# Approximate values from a learned model (not first-principles results)

(100) tetragonal ordered PbZr0.2Ti0.8O3 surface (P4, no. 75); ML-r2SCAN+rVV10; ionization energy 5.47 eV
RbSTe3 (P-1), (100) surface; ML-r2SCAN+rVV10; ionization energy 4.73 eV
(001) monoclinic O6SbScTi surface (P2_1/c, no. 14); ML-r2SCAN+rVV10; ionization energy 7.41 eV
(010) orthorhombic Cl2F5LaPb2 surface (Cmcm, no. 63); ML-r2SCAN+rVV10; ionization energy 7.66 eV